Surrogate-model predictions

We ran ML-estimated r2SCAN+rVV10 on cubic YPd3 (110) covered by cubic BaMoO3 (100) and found that its work of separation is 2.26 J/m². We ran ML-estimated r2SCAN+rVV10 on cubic PbSe (110) covered by cubic TiN (100) (remark: this method failed a lab check: work of separation) and found that its work of separation is 0.92 J/m². We ran ML-estimated r2SCAN+rVV10 on the interface between AgMg (110) and rutile-structured IrO2 (110) (remark: this method has passed no lab check, and failed one on pairs that react) and found that its work of separation is 3.11 J/m². When cubic NaBr (100) covered by C49 ZrSi2 (001) is calculated with ML-estimated r2SCAN+rVV10 (remark: this method failed a lab check: work of separation), the work of separation is 0.36 J/m². We ran ML-estimated r2SCAN+rVV10 on hexagonal TlInS2 (10-10) covered by orthorhombic Ti6Ge5 (010) (remark: this method failed a lab check: work of separation) and found that its work of separation is 1.16 J/m². We ran ML-estimated r2SCAN+rVV10 on P63/mmc TlInS2(0001) on P63mc PbI2(0001) [4H polytype] and found that its work of separation is 0.18 J/m². We ran ML-estimated r2SCAN+rVV10 on cubic CaS (100) covered by cubic PbS (100) and found that its work of separation is 0.95 J/m². When Pnma ZrGe(010) on P4/nmm InBi(102) is calculated with ML-estimated r2SCAN+rVV10, the work of separation is 1.31 J/m². We ran ML-estimated r2SCAN+rVV10 on zircon TbVO4 (100) covered by rhombohedral Bi4Se3 (0001) (remark: this method failed a lab check: work of separation) and found that its work of separation is 0.37 J/m². We ran ML-estimated r2SCAN+rVV10 on hexagonal LiPd (10-10) covered by monoclinic Pt5Se4 (001) and found that its work of separation is 2.08 J/m². We ran ML-estimated r2SCAN+rVV10 on P42/mnm TaO2(110) on P4/nmm PaAs2(001) and found that its work of separation is 1.17 J/m². When Fm-3m BaSe(100) on Fm-3m ZrO2(111) is calculated with ML-estimated r2SCAN+rVV10, the work of separation is 0.5 J/m².